* CoNb3S6 (P6_322): ML-r2SCAN average linear thermal expansion coefficient at room temperature 10 ×10⁻⁶ K⁻¹
* In6MoO12 (R-3): ML-r2SCAN average linear thermal expansion coefficient at room temperature 10 ×10⁻⁶ K⁻¹
* filled skutterudite BaRu4Sb12: ML-r2SCAN average linear thermal expansion coefficient at room temperature 9 ×10⁻⁶ K⁻¹
* NaCoIO6 (P312): ML-r2SCAN average linear thermal expansion coefficient at room temperature 14 ×10⁻⁶ K⁻¹